crystal; method; remark; effective work function [eV]
crystalline Mo3InN4 on amorphous Al2O3 with 4.5 O/nm² between them; ML-r²SCAN; "a learned potential made the glass; this method failed a lab check"; 5.3
film of crystalline MoCdN₂ on amorphous Al₂O₃, with 7 O/nm² at the interface; ML-r²SCAN; "a learned potential made the glass; this method failed a lab check"; 5.6
film of crystalline AuMo on amorphous HfO₂; ML-r²SCAN; "a learned potential made the glass; this method failed a lab check"; 4.4
Tc3Ti on amorphous HfSiO4; ML-r²SCAN; "a learned potential made the glass; this method failed a lab check"; 4.2
film of crystalline Zr₃Nb on amorphous HfO₂; ML-r²SCAN; "a learned potential made the glass; this method failed a lab check"; 3.6
film of largely disordered BePt on amorphous ZrO₂, with 7 O/nm² at the interface; ML-r²SCAN; "a learned potential made the glass; this method failed a lab check"; 4.6
crystalline Cd3Nb on amorphous Al2O3; ML-r²SCAN; "a learned potential made the glass; this method failed a lab check"; 4.0
crystalline Ti3AlC4 on amorphous ZrO2 with 7 O/nm² between them; ML-r²SCAN; "a learned potential made the glass; this method failed a lab check"; 3.9
film of W₃Ta on amorphous SiO₂; ML-r²SCAN; "a learned potential made the glass; this method failed a lab check"; 4.1
crystalline MoCuC2 on amorphous HfSiO4 with 7 O/nm² between them; ML-r²SCAN; "a learned potential made the glass; this method failed a lab check"; 4.9
film of La₃Sb on amorphous SiO₂; ML-r²SCAN; "a learned potential made the glass; this method failed a lab check"; 3.1
film of largely disordered Pb₃Ru on amorphous Al₂O₃; ML-r²SCAN; "a learned potential made the glass; this method failed a lab check"; 4.0
Ni3La on amorphous HfO2; ML-r²SCAN; "a learned potential made the glass; this method failed a lab check"; 3.5
film of crystalline Nb₃ZrN₄ on amorphous ZrO₂; ML-r²SCAN; "a learned potential made the glass; this method failed a lab check"; 3.6
Sr3Nb on amorphous Al2O3 with 2 O/nm² between them; ML-r²SCAN; "a learned potential made the glass; this method failed a lab check"; 3.2
film of largely disordered AlBa on amorphous HfSiO₄, with 7 O/nm² at the interface; ML-r²SCAN; "a learned potential made the glass; this method failed a lab check"; 3.5